Approximate values from a learned model for real and hypothetical materials (not calculations)

crystal & space group & system & method & remark & result \\
\hline
Eu on InGaP2(110) & - & - & ML-r2SCAN meta-GGA & - & energy per unit interface area -2.73 J/m2 \\
a-Lu0.52B0.45Ti0.03O1.515 & - & - & ML-r2SCAN meta-GGA & a learned potential made the glass & static dielectric constant 10.5 \\
tetragonal Li2BaGeO4 & I-42m, tetragonal & Sb(Ge) center & ML-HSE06 hybrid DFT & further charges may be stable & (1-/0) CTL above the VBM 4.21 eV \\
VRe on a-ZrO2 & - & - & ML-r2SCAN meta-GGA & a learned potential made the glass & W_sep (unrelaxed) 3.38 J/m2 \\
largely disordered Al on a-ZrO2, with 2 interfacial O atoms per nm² & - & - & ML-r2SCAN meta-GGA & a learned potential made the glass; this method failed a lab check & effective gate work function φ_m,eff 3.60 eV \\
As (0001)/1L BiOBr junction & - & - & ML-r2SCAN+rVV10 with HSE06 band edges & this method failed a lab check & Φ_Bn -0.14 eV \\
tetragonal SrVO3 & I4/mcm, tetragonal & - & ML-r2SCAN+U & without LO-TO splitting & highest Γ-point phonon frequency 758 cm⁻¹ \\
Y4N2S3 & C2/m & - & ML-r2SCAN meta-GGA & without LO-TO splitting & highest Γ-point phonon frequency 649 cm⁻¹ \\
a-Ge34P61Te5 & - & - & ML-r2SCAN meta-GGA & a learned potential made the glass & static dielectric constant 17.1 \\
cubic Tb4Ir7Ge6 & Im-3m, cubic & - & ML-r2SCAN meta-GGA & - & heat of formation -0.95 eV atom⁻¹ \\
Si (111) covered by PdAs2 & - & - & ML-r2SCAN with HSE06 band edges & this method failed a lab check & Φ_Bn 0.62 eV \\
Ti3Co3Se4S4 & P63/mmc & - & ML-r2SCAN meta-GGA & - & direction-averaged coefficient of linear thermal expansion (CLTE) at 300 K 12.0 ×10⁻⁶ K⁻¹ \\